Surrogate-model predictions

Task: estimate the estimated DFT-r2SCAN result for migration of the H(Si)–V(Si) pair in 4H-SiC (q=+1).
Answer: migration barrier 4.08 eV

Q: What does surrogate DFT-HSE06 give for Na replacing Si next to interstitial Be (Na(Si)–Be(i)) in quartz (SiO2) (P3221)?
A: The pairing energy for EF at the CBM (energy cost of separating the pair) is 1.42 eV.

Q: What does ML-predicted DFT-HSE06 give for interstitial Mn next to interstitial Ni (Mn(i)–Ni(i)) in ferroelectric orthorhombic HfO2 (remark: shallow levels aren't counted)?
A: The ε(+3/+2) − Ev is 2.55 eV.